Machine-learning estimates, not calculations

Calculations on R-3c Al2O3(0001) on R-3m RbLuSe2(10-14) with ML-r2SCAN+rVV10 yield a work of separation of 1.2 J/m².